compound & space group & case & method & remark & result \\
\hline
SrCaPo$_{2}$ & R-3m & - & ML-r2SCAN+rVV10 & - & conduction-band effective mass 0.4 m_0 \\
CuHg(AuO$_{4}$)(OH) & Pnma & - & ML-r2SCAN meta-GGA & - & effective mass of a hole (m*$_{h}$) 3 m_0 \\
Sr$_{2}$Bi$_{2}$S$_{5}$ & P-3m1 & (0001)-oriented surface & ML-r2SCAN+rVV10 & - & specific surface energy 0.1 J/m2 \\
YAsO & I4/mmm & neutral O vacancy, O-rich & ML-r2SCAN meta-GGA & - & formation energy 5.9 eV \\
K8Ti5O14 & P-1 & - & ML-r2SCAN meta-GGA & - & estimated bandgap 4.3 eV \\
AgMg$_{2}$LuTe$_{4}$ & I-42m & - & ML-HSEsol & - & static dielectric constant 8 \\
Zr$_{3}$Si$_{2}$/SiGe(100) & - & - & ML-r2SCAN meta-GGA & - & γ$_{int}$ 0.8 J/m2 \\
Zn$_{3}$Ga$_{7}$ & P-3m1 & - & ML-HSE06 hybrid DFT & - & estimated bandgap 0.0 eV \\
amorphous Co59Ti41 oxide & - & - & ML-r2SCAN meta-GGA & a learned potential made the glass & dielectric constant κ (static) 20 \\
SmRuBi & Pnma & (010)-oriented surface & ML-r2SCAN+rVV10 & - & specific surface energy 1.2 J/m2 \\
InN(11-20) grown on Cu$_{2}$MgSiS$_{4}$(010) & - & - & ML-r2SCAN+rVV10 with HSE06 band edges & - & valence band offset ΔE$_{v}$ (positive if lower in the substrate) -0.2 eV \\
ScGa/Si(111), with segregated Ca & - & - & ML-r2SCAN with HSE06 band edges & this method failed a lab check & n-SBH 0.3 eV \\